| Compound | Space group | System | Theory | Remark | Result |
|---|---|---|---|---|---|
| CsTl4Cl5 | Immm | (103) surface, from the bulk band edges | ML-HSE06 hybrid DFT | - | ionization potential 5.84 eV |
| RbAsSe2 | Cc, no. 9 | - | ML-r2SCAN meta-GGA | - | electronic permittivity by r2SCAN 4.78 |
| TiAl(101) on a KTaO3(110) substrate | - | - | ML-r2SCAN+rVV10 with HSE06 band edges | - | electron barrier -0.46 eV |
| NbS3 | P-1 | F on S's site | ML-HSE06 hybrid DFT | further charges may be stable | transition level above valence band (+1/0) 0.33 eV |
| Mo2GaC(0001) (P6_3/mmc)/In4CO4(110) (Cmc2_1) stack | - | - | ML-r2SCAN+rVV10 with HSE06 band edges | this method failed a lab check | electron barrier -0.18 eV |
| Hg0.5625Zn0.4375S0.9375Se0.0625/AlAs heterojunction on In0.75Al0.25P(001) | - | - | ML-HSE06 with spin–orbit coupling | this method failed a lab check | electron barrier from the first layer into the second 1.03 eV |
| amorphous Si20.5Mg20.5O54.3N4.7 | - | - | ML-r2SCAN meta-GGA | a learned potential made the glass | formation energy -2.76 eV/atom |
| amorphous Ge28Te52Se20 | - | - | ML-r2SCAN with HSE06's shift | a learned potential made the glass; this method failed a lab check | estimated Tauc gap 0.75 eV |
| AgInSeP | R3m, no. 160 | - | ML-r2SCAN meta-GGA | - | bulk modulus 60 GPa |
| Ba6Fe3Ni3B16 | Cmmm, no. 65 | - | ML-r2SCAN meta-GGA | - | shear modulus 50 GPa |
| Ho12Ta2GaBi2Pt | P3m1, no. 156 | - | ML-r2SCAN meta-GGA | - | energy of formation -0.44 eV per atom |
| MoTeO6 | R-3 | - | ML-r2SCAN+U+rVV10 | - | shear modulus 103 GPa |